Ca4 Pd1 Pt1 [C2/c] by ML-r²SCAN => cohesive energy (E_coh) 3.67 eV per atom
Ca1 In2 Ru2 [P4/nmm] by ML-r²SCAN => cohesive energy (E_coh) 3.99 eV per atom
Ir3 Ru3 Sc2 Sn3 Y1 [I-4m2] by ML-r²SCAN => cohesive energy (E_coh) 5.85 eV per atom
IrInGe [P4/nmm] by ML-r²SCAN => cohesive energy (E_coh) 4.75 eV per atom
Ge1 La1 Nb2 [P6_3/mmc] by ML-r²SCAN => cohesive energy (E_coh) 5.51 eV per atom
Ag1 La4 O1 Sn1 [Pa-3] by ML-r²SCAN => cohesive energy (E_coh) 4.78 eV per atom
As1 Cl1 Cr1 [R3] by ML-r2SCAN+rVV10 => cohesive energy (E_coh) 3.48 eV per atom
Cl4 Ge2 H18 N8 [P-1] by ML-r2SCAN+rVV10 => cohesive energy (E_coh) 3.51 eV per atom
Br2 C4 K2 N4 Pt1 [P2_1/c] by ML-r²SCAN => cohesive energy (E_coh) 4.86 eV per atom
InBa2 [I4/mmm] by ML-r²SCAN => cohesive energy (E_coh) 2.55 eV per atom
Mg2TeS [Cmce] by ML-r²SCAN => cohesive energy (E_coh) 3.46 eV per atom
Cu1 K1 Li1 O4 P1 [P3_2] by ML-r²SCAN => cohesive energy (E_coh) 4.73 eV per atom
Ac1 K3 O22 S2 Sb6 [P-1] by ML-r²SCAN => cohesive energy (E_coh) 4.43 eV per atom
Ag1 Au1 Bi8 Rh4 [C2/m] by ML-r²SCAN => cohesive energy (E_coh) 3.45 eV per atom
As5 N6 Zr10 [P6_3/mmc] by ML-r²SCAN => cohesive energy (E_coh) 6.34 eV per atom
As2 Cu1 F20 Te4 [I-4] by ML-r2SCAN+rVV10 => cohesive energy (E_coh) 3.45 eV per atom
KTi2Cl7 [P21/m] by ML-r2SCAN+rVV10 => cohesive energy (E_coh) 4.06 eV per atom
Te5MoPd4 [P4/mmm] by ML-r²SCAN => cohesive energy (E_coh) 3.57 eV per atom
Ta6Sn3B6W8 [C2] by ML-r²SCAN => cohesive energy (E_coh) 7.30 eV per atom
Ag3Zn8AuSc4O16 [P-3m1] by ML-r²SCAN => cohesive energy (E_coh) 4.67 eV per atom
B2 Bi1 Ni5 [Immm] by ML-r²SCAN => cohesive energy (E_coh) 4.83 eV per atom
Al5 Ce3 Fe3 Ge3 Hg6 [Cm] by ML-r²SCAN => cohesive energy (E_coh) 3.16 eV per atom
K2 Nb1 O9 Ti2 Tl1 [Pmm2] by ML-r²SCAN => cohesive energy (E_coh) 5.60 eV per atom
Li6 Te4 Zn1 [P-4m2] by ML-r²SCAN => cohesive energy (E_coh) 2.85 eV per atom
Na3VO4 [P-43n] by ML-r²SCAN => cohesive energy (E_coh) 4.73 eV per atom
Ca3Ga2Ge3O12 [Ia-3d] by ML-r²SCAN => cohesive energy (E_coh) 5.35 eV per atom
Hf1 Nb1 Zn17 [R3m] by ML-r²SCAN => cohesive energy (E_coh) 2.08 eV per atom
Al4 Ge3 Se4 Si1 [Pm] by ML-r2SCAN+rVV10 => cohesive energy (E_coh) 4.11 eV per atom
Au8 Mg21 O8 Pb3 [Pm-3m] by ML-r²SCAN => cohesive energy (E_coh) 3.66 eV per atom
Al1 Au2 Mg3 [Ibam] by ML-r²SCAN => cohesive energy (E_coh) 3.07 eV per atom
Zn2S [I4/mmm] by ML-r²SCAN => cohesive energy (E_coh) 2.29 eV per atom
Ca5 I4 Ir1 [I4/m] by ML-r²SCAN => cohesive energy (E_coh) 3.58 eV per atom